Surrogate-model predictions

Formula & Method & Remark & Result \\
\hline
Nb3Ge(110) (Pm-3n)/PbS(110) (Fm-3m) stack & ML-predicted r2SCAN+rVV10 & this method failed a lab check: work of separation & separation work 2.8 J m-2 \\
Ti4O5(001) (I4/m)/InBr(010) (Cmcm) stack & ML-predicted r2SCAN+rVV10 & this method failed a lab check: work of separation & separation work 0.7 J m-2 \\
Al2TiO5(011) (Cmcm)/Ca2GeO4(100) (Pnma) stack & ML-predicted r2SCAN+rVV10 & - & separation work 0.9 J m-2 \\
Rh(001)/Li2O(111) (antifluorite type) & ML-predicted r2SCAN+rVV10 & this method failed a lab check: a work of adhesion's change between two substrates & ideal work of separation (W_sep) 1.1 J m-2 \\
PtCoO2(0001) (R-3m)/HfS2(0001) (P-3m1) stack & ML-predicted r2SCAN+rVV10 & this method failed a lab check: work of separation & separation work 2.2 J m-2 \\
I-42d SiO2(100) on Fm-3m LiCl(100) & ML-predicted r2SCAN+rVV10 & - & separation work 0.9 J m-2 \\
P63/mmc NiSb(0001) on P63/mmc Tm(0001) & ML-predicted r2SCAN+rVV10 & - & separation work 3.8 J m-2 \\
TiAl(001) (P4/mmm)/Co2FeGa(100) (Fm-3m) stack & ML-predicted r2SCAN+rVV10 & - & separation work 5.8 J m-2 \\
Fm-3m ZrN(100) on R-3m RbPrSe2(10-11) & ML-predicted r2SCAN+rVV10 & this method failed a lab check: work of separation & separation work 0.5 J m-2 \\
Co(111) (Fm-3m)/NiS(11-20) (R3m) stack & ML-predicted r2SCAN+rVV10 & - & separation work 2.9 J m-2 \\
Fm-3m NiSi2(110) on P42/mnm SnO2(100) & ML-predicted r2SCAN+rVV10 & this method failed a lab check: work of separation & separation work 1.7 J m-2 \\
WB(001) (I41/amd)/B(01-12) (R-3m) stack & ML-predicted r2SCAN+rVV10 & this method failed a lab check: work of separation & separation work 3.3 J m-2 \\
Zn(0001) (P63/mmc)/NbP(001) (I41md) stack & ML-predicted r2SCAN+rVV10 & - & separation work 3.2 J m-2 \\
P-31c Ti6O(0001) on Pm-3m ThRh3(111) & ML-predicted r2SCAN+rVV10 & - & separation work 5 J m-2 \\
LaRu2(110) (Fd-3m)/Bi2In4S9(100) (P21/m) stack & ML-predicted r2SCAN+rVV10 & this method failed a lab check: work of separation & separation work 1.6 J m-2 \\
Zr2Ni(211) (I4/mcm)/Ta4N5(100) (I4/m) stack & ML-predicted r2SCAN+rVV10 & - & separation work 3.9 J m-2 \\
AcH2(111) (Fm-3m)/Nb5Te4(100) (I4/m) stack & ML-predicted r2SCAN+rVV10 & - & separation work 0.6 J m-2 \\
Pm-3m HoMg(100) on Pm-3m CsBr(100) & ML-predicted r2SCAN+rVV10 & this method failed a lab check: work of separation & separation work 0.4 J m-2 \\
RhSi(100) (P213)/Ni3Si(110) (Pm-3m) stack & ML-predicted r2SCAN+rVV10 & - & separation work 4.1 J m-2 \\
I4/m Nb5Se4(100) on Pm-3m ZrRu(110) & ML-predicted r2SCAN+rVV10 & - & separation work 1.7 J m-2 \\
Ta3Al2C(100) (P4132)/HoRh(100) (Pm-3m) stack & ML-predicted r2SCAN+rVV10 & - & separation work 4.8 J m-2 \\
Pnma Nb2C(100) on P-3m1 HfTe2(0001) & ML-predicted r2SCAN+rVV10 & - & separation work 1.6 J m-2 \\
Mo3B2(110) (P4/mbm)/Fe3Al(100) (Fm-3m) stack & ML-predicted r2SCAN+rVV10 & - & separation work 5.5 J m-2 \\
NbO(110) (Pm-3m)/SrTl(100) (Pm-3m) stack & ML-predicted r2SCAN+rVV10 & - & separation work 1.6 J m-2 \\
NbGa3(112) (I4/mmm)/NdSF(001) (P4/nmm) stack & ML-predicted r2SCAN+rVV10 & this method failed a lab check: work of separation & separation work 1.1 J m-2 \\
R-3m PdCoO2(0001) on Ibam SiS2(010) & ML-predicted r2SCAN+rVV10 & this method failed a lab check: work of separation & separation work 2 J m-2 \\
Al(111)/B-terminated MoB2(0001) (rhombohedral MoB2 type) & ML-predicted r2SCAN+rVV10 & this method has passed no lab check, and failed one on pairs that react & ideal work of separation (W_sep) 2.5 J m-2 \\
Ti9Se2(010) (Pbam)/SrGa4(103) (I4/mmm) stack & ML-predicted r2SCAN+rVV10 & - & separation work 1.6 J m-2 \\
Ni3S2(10-11) (R32)/ScPd3(110) (Pm-3m) stack & ML-predicted r2SCAN+rVV10 & - & separation work 2.2 J m-2 \\
K2PtCl6(111) (Fm-3m)/Rb2Te(111) (Fm-3m) stack & ML-predicted r2SCAN+rVV10 & - & separation work 0.3 J m-2 \\
TaC(100) (Fm-3m)/La(111) (Fm-3m) stack & ML-predicted r2SCAN+rVV10 & - & separation work 2.5 J m-2 \\
TiRu(110) (Pm-3m)/Cu3VS4(110) (P-43m) stack & ML-predicted r2SCAN+rVV10 & this method failed a lab check: work of separation & separation work 2.2 J m-2 \\